The numbers that follow are not calculations or measurements: all are machine-learned estimates of what the specified method would give. Some random noise has been added.

Modelling the YPb2 (relaxed from COD 1523371)/Si(100) interface with Zn substituting for Si (remark: an idealized interface) with surrogate r2SCAN, one finds that the segregation energy is about -2.0 eV.
The surrogate r2SCAN result for the best-site segregation energy of the Mo interstitial at the plane of contact between RhGe (MnP type) and Si(100) (remark: an idealized interface) is -3.2 eV.
Going by surrogate r2SCAN, the segregation energy per atom (most stable interface position minus a position inside the semiconductor) for a single Mo interstitial at an interface site in the TiGe2 (C54)/Si(111) stack (remark: an idealized interface) should be -1.5 eV.
The table lists the surrogate r2SCAN dopant segregation energy (best interface site relative to the semiconductor interior, negative if the interface is preferred) for Li on Ge(111) with the Sb-on-Ge substitution at the interface (remark: an idealized interface) as -2.1 eV.
System: an extra Cu atom between lattice sites at the Si(100) face beneath a layer of GdSi2 (remark: an idealized interface); functional: surrogate r2SCAN; dopant segregation energy (positive if the dopant prefers the semiconductor interior to every interface site): about -1.58 eV.
The surrogate r2SCAN number for the dopant segregation energy (best interface site relative to the semiconductor interior, negative if the interface is preferred) of one Bi atom in place of a host Si atom at the interface of Pt2Ge on Si(100) (remark: an idealized interface) is -1.5 eV.
The surrogate r2SCAN value of the bulk-to-interface transfer energy (dopant energy at the best interface site minus that in the semiconductor) for one Ni atom in an interstitial position located at the Si(110)/FeCo2Si (Heusler type) boundary (remark: an idealized interface) is -2.5 eV.
If surrogate r2SCAN is used for a single Sb atom replacing Si at the junction of Cr3Si and Si(110) (remark: an idealized interface), the resulting dopant segregation energy (best interface site relative to the semiconductor interior, negative if the interface is preferred) is -1.0 eV.
Surrogate r2SCAN | interstitial Li placed at the YRh5 (relaxed from COD 1523668)-on-Ge(111) interface (remark: an idealized interface) | segregation energy per atom (most stable interface position minus a position inside the semiconductor) | -0.7 eV
Within the surrogate r2SCAN approximation, the interface segregation energy (lowest-energy interface site minus semiconductor bulk site) for an interstitial Ta atom at the junction of YB12 (relaxed from COD 2310102) and Si(110) (remark: an idealized interface) takes the value -2.1 eV.
Q: What is the surrogate r2SCAN minimum segregation energy (interface minus semiconductor interior, at the most favourable site) for one B atom in an interstitial position at the interface between Ti2Cu3 and Ge(100) (remark: an idealized interface)? A: -3.6 eV.
When a single H interstitial at the plane of contact between Rh (fcc) and Ge(100) (remark: an idealized interface) is treated with surrogate r2SCAN, the best-site segregation energy (interface minus semiconductor interior) is -1.4 eV.
Within the surrogate r2SCAN approximation, the best-site segregation energy (interface minus semiconductor interior) for the F_i defect located at the Si(111)/VN boundary (remark: an idealized interface) takes the value -1.2 eV.
Surrogate r2SCAN predicts the segregation energy (negative when the best interface site is more stable than a site inside the semiconductor) for Al on a host lattice site at the interface between NiSi and Ge(110) (remark: an idealized interface) to be -1.1 eV.
